According to ML-r2SCAN+rVV10, N-terminated Ta2N(0001) covered by Pb(001) (remark: this method failed a lab check) has a work of separation of 0.8 J/m².
According to ML-r2SCAN+rVV10, B-terminated W2B(001) covered by Pd(001) (remark: this method failed a lab check) has a work of separation of 4.4 J/m².
According to ML-r2SCAN+rVV10, Pt(001) on SrMoO3(110) (cubic perovskite structure) (remark: this method failed a lab check) has a work of separation of 2.3 J/m².
At the ML-r2SCAN+rVV10 level, Ag(001) on RhSi(001) (FeSi structure) (remark: this method failed a lab check) shows a work of separation of 2.1 J/m².
According to ML-r2SCAN+rVV10, O-terminated PdCoO2(0001) covered by CuAu(101) (remark: this method failed a lab check) has a work of separation of 2.3 J/m².
According to ML-r2SCAN+rVV10, CaWO4(001) covered by Bi(0001) (remark: this method failed a lab check) has a work of separation of 0.3 J/m².
According to ML-r2SCAN+rVV10, Ca(111) on TiSi2(111) (C49 structure) (remark: this method failed a lab check) has a work of separation of 2.0 J/m².
According to ML-r2SCAN+rVV10, LaGaO3(120) covered by Os(0001) (remark: this method failed a lab check) has a work of separation of 1.6 J/m².
At the ML-r2SCAN+rVV10 level, LiGaO2(010) covered by Bi(0001) (remark: this method failed a lab check) shows a work of separation of 0.4 J/m².
According to ML-r2SCAN+rVV10, Ga(010) on MoSi2(101) (molybdenum disilicide structure) (remark: this method failed a lab check) has a work of separation of 2.4 J/m².
According to ML-r2SCAN+rVV10, PtSi(210) covered by RuAl(110) (remark: this method failed a lab check) has a work of separation of 3.2 J/m².
According to ML-r2SCAN+rVV10, TiAl-terminated Ti3AlN(001) covered by TiN(001) (remark: this method failed a lab check) has a work of separation of 2.2 J/m².
At the ML-r2SCAN+rVV10 level, Hf-terminated SrHfO3(010) covered by NiAl(110) (remark: this method failed a lab check) shows a work of separation of 1.3 J/m².
According to ML-r2SCAN+rVV10, Y(0001) on LaScO3(001) (orthorhombic perovskite structure) (remark: this method failed a lab check) has a work of separation of 1.9 J/m².
According to ML-r2SCAN+rVV10, Mg-terminated KMgF3(001) covered by Ag(111) (remark: this method failed a lab check) has a work of separation of 0.5 J/m².
According to ML-r2SCAN+rVV10, Y2Si2O7(111) covered by Na(110) (remark: this method failed a lab check) has a work of separation of 0.5 J/m².